The following values are all machine-learning estimates of the named functional's results, rather than calculations or measurements. Some random noise has been added.

The predicted segregation energy (minimum dopant energy over interface sites minus its energy within the semiconductor) for Au at an interstitial site at the boundary between SiGe(001) and a film of ScAl3 (remark: an idealized interface), using ML-predicted r2SCAN, is -3.3 eV.
We report the ML-predicted HSE06 defect-defect binding energy for substitutional Li as a nearest neighbour of a substitutional Li atom in silicon (remark: all defects neutral) as about 2.6 eV.
The pair binding energy (energy of the isolated neutral defects minus that of the neutral pair) that ML-predicted HSE06 assigns to SiGe (F-43m) with an interstitial B atom sitting right next to Sr on the Ge sublattice is about 3.5 eV.
In the case of an extra Ta atom between lattice sites trapped at a vacancy on the Zn sublattice in crystalline InGaZnO4, with Ga and Zn ordered in rows, the complex binding energy (sum of the two neutral formation energies minus that of the neutral pair) from ML-predicted HSE06 is 8.9 eV.
The ML-predicted r2SCAN relaxed adhesion energy (work per area to split the interface, minimized over which surface keeps the impurity) for the Pt(001)-on-LiNbO3(11-20) (lithium niobate structure) interface carrying 6.1 atoms/nm² of Cl (remark: not checked against measurements) is 0.0 J/m².
